Surrogate-model predictions

Formula, Case, Functional, Migration barrier [eV]
GaAs, "As-vacancy-assisted migration of As-site Cl, triply positive", ML-DFT (r2SCAN), 2.33
ZnSe, "Se-vacancy-assisted migration of Se-site F, singly negative", ML-estimated DFT (r2SCAN), 2.23